Estimates, from a fitted model

For each compound: ML-estimated c-axis length [Å]; ML-estimated bulk modulus [GPa]
tetragonal MnPd₂.₉Pt₂.₁P (P4/mmm, tetragonal), 6.90 180
tetragonal K₂V₂P₂O (I4/mmm, tetragonal), 14.37 48.3
trigonal LaMg₂Ge₂ (P3̄m1, trigonal), 7.15 59
trigonal Sr₁₇Ag₃Ge₆ (P31m, trigonal), 11.07 28.6
hexagonal ClMg₄ (P6₃/mmc, hexagonal), 9.80 37.1
hexagonal Ba₃TmB₃S₉ (P6₃cm, hexagonal), 11.23 36.2
Nb2P0.03As0.97C (P63/mmc), 11.67 222
Tb0.85Ho0.15Te1.95 (P4/nmm), 10.64 62
rhombohedral TbOF, 18.37 141
hexagonal CeMgAl (P6̄2m, hexagonal), 5.06 52
hexagonal N(OH₃)₄CdBr₃ (P6₃/m, hexagonal), 6.27 20.3
Ho2CdSi2 (P4/mbm), 3.945 88
Ba3CaCoO6 (R-3c), 13.18 96
hexagonal Ba₃DyRu₂Se₉ (P6₃/mmc, hexagonal), 10.67 54
hexagonal PrRh₆Ga₄ (P6̄m2, hexagonal), 5.41 170
tetragonal Ba₀.₈₂Ca₀.₁₈TiO₃ (P4mm, tetragonal), 5.29 125